# Properties predicted by machine learning for possibly hypothetical materials

At the ML-r2SCAN+rVV10 shifted to the HSE06 gap level, Al8H14ClN3O4S (P21) shows a refractive index at 589 nm of 1.71.
According to ML-r2SCAN+rVV10 shifted to the HSE06 gap, C10H12BrNO4 (P-1, triclinic) has a refractive index at 589 nm of 1.80.
At the ML-r2SCAN+U shifted to the HSE06 gap level, Ni2TiSi2O8 (P21/c) shows a refractive index at 589 nm of 1.94.
At the ML-r2SCAN+U shifted to the HSE06 gap level, PaMn4CrOs6O24 (P312, trigonal) shows a refractive index at 589 nm of 3.50.
According to ML-r2SCAN shifted to the HSE06 gap, MgPb2(BO3)2 (P-1) has a refractive index at 589 nm of 2.07.
According to ML-r2SCAN+rVV10 shifted to the HSE06 gap, RbYBe2Cl8 (R-3, rhombohedral) has a refractive index at 589 nm of 1.72.
According to ML-r2SCAN shifted to the HSE06 gap+SOC, RbNaUS4 (Cmcm) has a refractive index at 589 nm of 2.64.
At the ML-r2SCAN shifted to the HSE06 gap level, SiTa3(PO4)6 (R3, rhombohedral) shows a refractive index at 589 nm of 1.53.